A fitted model's guesses for materials that may not exist (not calculations):

CuPd(110) on SnO(001) (litharge structure) | ML-r2SCAN+rVV10 with HSE06 band edges | electron barrier: -0.18 eV
Na(110) on NaCl(110) (rock salt structure) | ML-r2SCAN+rVV10 with HSE06 band edges | electron barrier: 1.21 eV
NiAl(110) on SnO2-ended BaSnO3(001) (cubic perovskite structure) | ML-r2SCAN+rVV10 with HSE06 band edges | electron barrier: -0.31 eV
Sc(0001) in contact with NaF(001) | ML-r2SCAN+rVV10 with HSE06 band edges | electron barrier: 1.52 eV
Mo(110) in contact with diamond-structured C(110) | ML-r2SCAN+rVV10 with HSE06 band edges | electron barrier: 4.14 eV
Re(0001) on Na2O(111) (antifluorite structure) | ML-r2SCAN+rVV10 with HSE06 band edges | electron barrier: 2.60 eV
Cr(110) in contact with Sn-terminated SrSnO₃(010) | ML-r2SCAN+rVV10 with HSE06 band edges | electron barrier: 0.17 eV
Al(111) in contact with LaGaO₃(120) | ML-r2SCAN+rVV10 with HSE06 band edges | electron barrier: 1.71 eV
Pt₃Sn(111) in contact with BeO(112̄0) | ML-r2SCAN+rVV10 with HSE06 band edges | electron barrier: 5.54 eV
Cu₃Au(111) in contact with MgF₂(110) | ML-r2SCAN+rVV10 with HSE06 band edges | electron barrier: 3.07 eV
NiAl(110) in contact with Sc₂Si₂O₇(111) | ML-r2SCAN+rVV10 with HSE06 band edges | electron barrier: 2.01 eV
Cu(001) in contact with LaGaO₃(100) | ML-r2SCAN+rVV10 with HSE06 band edges | electron barrier: 1.97 eV
Ir(001) on SrSnO3(001) (orthorhombic perovskite structure) | ML-r2SCAN+rVV10 with HSE06 band edges | electron barrier: 0.68 eV
CuPd(110) in contact with Ta₃N₅(011) | ML-r2SCAN+rVV10 with HSE06 band edges | electron barrier: 0.33 eV
Au(111) on KBr(001) (rock salt structure) | ML-r2SCAN+rVV10 with HSE06 band edges | electron barrier: 3.19 eV
Ba(110) in contact with Mg-terminated KMgF₃(001) | ML-r2SCAN+rVV10 with HSE06 band edges | electron barrier: 1.82 eV
Al(001) on La-ended La2SiO5(010) (X1 oxyorthosilicate structure) | ML-r2SCAN+rVV10 with HSE06 band edges | electron barrier: 1.79 eV
Li(110) on YVO4(110) (zircon structure) | ML-r2SCAN+rVV10 with HSE06 band edges | electron barrier: 0.23 eV
Co(0001) in contact with AlF₃(011̄2) | ML-r2SCAN+rVV10 with HSE06 band edges | electron barrier: 2.34 eV
Sn(100) in contact with MgF₂(110) | ML-r2SCAN+rVV10 with HSE06 band edges | electron barrier: 2.65 eV
TiAl(101) on AlN(10−10) (wurtzite structure) | ML-r2SCAN+rVV10 with HSE06 band edges | electron barrier: 2.65 eV
CoAl(110) on BaO-ended BaZrO3(001) (cubic perovskite structure) | ML-r2SCAN+rVV10 with HSE06 band edges | electron barrier: 1.88 eV
Ru(0001) on YTaO4(−111) (M′-fergusonite structure) | ML-r2SCAN+rVV10 with HSE06 band edges | electron barrier: 1.98 eV
Pt(001) in contact with SrF₂(110) | ML-r2SCAN+rVV10 with HSE06 band edges | electron barrier: 4.99 eV